Estimated by a model fitted to DFT

4H-SiC (P63mc), S on Si's site next to interstitial Ni / ML-predicted HSE06 hybrid DFT (remark: shallow levels aren't counted) / charge-state transition level (0/+) referenced to the VBM: 2.16 eV
elemental silicon, nearest-neighbor Cr$_{i}$–Ni$_{i}$ pair / ML-estimated HSE06 hybrid DFT (remark: shallow levels aren't counted) / charge-state transition level (0/+) referenced to the VBM: 1.06 eV
hafnium(IV) oxide (Pca2$_1$, no. 29), nearest-neighbor Sc$_{Hf}$–Cu$_{i}$ pair / ML-predicted HSE06 hybrid DFT / pairing energy (neutral pair from neutral constituents, positive if bound): 4.93 eV
gallium mononitride, interstitial oxygen (O$_{i}$) diffusion, charge state +2 / surrogate r2SCAN meta-GGA / migration barrier: 1.94 eV
cubic diamond (carbon), nearest-neighbor V$_{C}$–Cl$_{i}$ pair / surrogate HSE06 hybrid DFT / pairing energy (V$_{C}^{-}$ + Cl$_{i}^{+}$ → (V$_{C}$–Cl$_{i}$)$^{0}$, positive if bound): 7.7 eV
zinc monoselenide, nearest-neighbor Mg$_{Zn}$–Cr$_{i}$ pair / ML-predicted HSE06 hybrid DFT / pairing energy (Mg$_{Zn}^{0}$ + Cr$_{i}^{0}$ → (Mg$_{Zn}$–Cr$_{i}$)$^{0}$, positive if bound): 0.16 eV
indium gallium zinc oxide (P2/m, no. 10), nearest-neighbor Cd$_{Zn}$–Te$_{O}$ pair, ordered mixed crystal / ML-predicted HSE06 hybrid DFT / pairing energy (Fermi level at the valence band maximum, positive if bound): -0.03 eV
rhombohedral lanthanum aluminium oxide (R$\bar{3}$c, no. 167), nearest-neighbor Mn$_{Al}$–Nb$_{La}$ pair / ML-HSE06 hybrid DFT / pairing energy (Mn$_{Al}^{2-}$ + Nb$_{La}^{-}$ → (Mn$_{Al}$–Nb$_{La}$)$^{3-}$, positive if bound): 0.42 eV
alpha-quartz GeO2 (P3121), Te on O's site next to interstitial F / ML-HSE06 hybrid DFT (remark: shallow levels aren't counted) / charge-state transition level (2+/3+) under the CBM: 4.88 eV
In2O3 (Ia-3), W migration by the interstitial mechanism, bixbyite, charge +3 / ML-predicted r2SCAN meta-GGA / migration barrier: 1.75 eV
cubic Y2O3 (Ia-3), Al on Y's site next to interstitial vanadium (V, which isn't a vacancy) / ML-predicted HSE06 hybrid DFT (remark: shallow levels aren't counted) / charge-state transition level (2-/-) under the CBM: 0.19 eV
anatase TiO2 (I41/amd), Ta on Ti's site next to interstitial F / ML-predicted HSE06 hybrid DFT / pairing energy (Ta$_{Ti}^{+}$ + F$_{i}^{-}$ → (Ta$_{Ti}$–F$_{i}$)$^{0}$, positive if bound): 0.07 eV